Please note that all values here are machine-learned estimates of the indicated method's results, not actual calculations or measurements. Some random noise has been added.

For the defect-defect binding energy for the S-on-C substitution next to the B interstitial in 4H-SiC (remark: all defects neutral), the ML-HSE06 value is 0.6 eV.
Using ML-HSE06, we find that the neutral complex binding energy for one C atom in place of a host Be atom and the Co interstitial in adjacent positions in the wurtzite BeO lattice is 3.07 eV.
The ML-r2SCAN data give the segregation energy (negative when the best interface site is more stable than a site inside the semiconductor) for a single Mg atom replacing Ge at the buried interface of Cr3Ge-covered Ge(111) (remark: an idealized interface) as -2.1 eV.
For the pair binding energy (neutral charge states, negative if unbound) for the Li_i defect with one La atom in place of a host Mo atom as its nearest neighbour in bulk 2H-MoS2, the ML-HSE06 value is about 1.05 eV.
With exchange and correlation described by ML-r2SCAN, the interfacial segregation energy (energy at the preferred interface site, taking the semiconductor interior as zero) for amorphous Hf2La2O7 on Si(001) with Se occupying one Si site at the interface (remark: an idealized interface; a learned potential made the glass) is about -0.8 eV.
For a vacant site bordered by two Sb in substitutional positions in Si (Fd-3m) with an interstitial Li atom attached, the trapping energy (energy released when the neutral cluster binds one more neutral interstitial) at the ML-HSE06 level of theory is 1.2 eV.
Estimated total binding energy (neutral cluster relative to all its separate neutral parts, positive if bound) for a vacant site bordered by one Zn and one Ga in substitutional positions in germanium (ML-HSE06): 1.84 eV.
Method: ML-r2SCAN; property: relaxed separation work (lower of the values for leaving the impurity on the film or on the substrate); structure: the Rh(111)/Hf-ended orthorhombic perovskite-type SrHfO3(101) interface after the addition of 9.8e14 S atoms per square centimetre (remark: not checked against measurements); value: 0.1 J/m².
